formula  symmetry  method  formation energy [eV per atom]
Zn₉Ir₂Ru  #139  ML-DFT-r2SCAN  -0.2
In₄Ta₄ScZr  #8  ML-DFT-r2SCAN  -0.2
FeCeSe₃  #62  ML-r²SCAN+U  -1.3
Ti24BeB3Pd28  R-3  ML-DFT-r2SCAN  -0.6